At the ML-r²SCAN level, ErSi in contact with SiGe(110) shows an interface energy of 0.82 J/m2. According to ML-r²SCAN, TiC on InAs(001) has an interface energy of 0.86 J/m2. According to ML-r²SCAN, ReB$_{2}$ in contact with InP(110) has an interface energy of 2.52 J/m2. At the ML-r²SCAN level, CaGe in contact with 4H-SiC(000-1) shows an interface energy of 1.77 J/m2. At the ML-r²SCAN level, Nb$_{6}$C$_{5}$ in contact with 3C-SiC(110) shows an interface energy of 2.62 J/m2. At the ML-r²SCAN level, NbRh3 on Ga2AsP(001) shows an interface energy of 0.42 J/m2. According to ML-r²SCAN, V in contact with ZnO(000-1) has an interface energy of -2.80 J/m2. At the ML-r²SCAN level, SnP3 on InAlP2(110) shows an interface energy of 0.68 J/m2. According to ML-r²SCAN, AuCu on GaP(001) has an interface energy of 0.85 J/m2. At the ML-r²SCAN level, YH$_{2}$ in contact with ZnO(0001) shows an interface energy of -4.75 J/m2. At the ML-r²SCAN level, V$_{5}$Si$_{3}$ in contact with 3C-SiC(110) shows an interface energy of 2.76 J/m2. According to ML-r²SCAN, Pd on Si(001) has an interface energy of -3.99 J/m2.